Machine-learning estimates (not first-principles results):

CaF2 [Pnma], O on F's site; ML-DD-RSH-CAM (remark: further charges may be stable); transition level ε(0/+) measured from the VBM: 4.05 eV
Be2AsN3 [Cmc21], neutral As vacancy, As-rich; ML-r2SCAN meta-GGA; E$_{form}$: 6.25 eV
Pm-3m KMgF3(100) on P21/c TaON(100); ML-r2SCAN+rVV10 with HSE06 band edges; valence band lineup (KMgF$_{3}$ measured from TaON): -2.83 eV
AsOF$_{3}$ [P1]; ML-r2SCAN+rVV10; modulus of rigidity (G): 11.7 GPa
Pb(111) on BaO(110) (rock salt structure); ML-r2SCAN+rVV10 (remark: this method failed a lab check); work of separation: 0.84 J/m^2
AlSb(100) (F-43m) contacted by Cr(100) (Im-3m); ML-r2SCAN+rVV10 with HSE06 band edges (remark: this method failed a lab check); electron Schottky barrier: 1.11 eV
Sr3Ru2 [R-3], Sr migration by the vacancy mechanism, path: the easiest; ML-r2SCAN on a learned potential's paths; migration energy ΔE$_{m}$: 0.47 eV
BaMo$_{4}$O$_{12}$ [P1]; ML-r2SCAN+U (remark: without LO-TO splitting); highest phonon wavenumber at q = 0 (without LO–TO splitting): 914 cm-1